film of Al(001) on LiYF4(101) / ML-r²SCAN+rVV10 (remark: this method failed a lab check) / reversible work per unit area to separate the interface into two free surfaces: 0.3 J/m2
film of Ru(0001) on LaAlO3(10−10) / ML-r²SCAN+rVV10 (remark: this method failed a lab check) / reversible work per unit area to separate the interface into two free surfaces: 1.2 J/m2
film of Ni(001) on Ti2N(111) / ML-r²SCAN+rVV10 (remark: this method failed a lab check) / reversible work per unit area to separate the interface into two free surfaces: 3.9 J/m2
Pb(001) on Al-ended Nb2AlC(0001) (211 MAX structure) / ML-r²SCAN+rVV10 (remark: this method failed a lab check) / reversible work per unit area to separate the interface into two free surfaces: 1.5 J/m2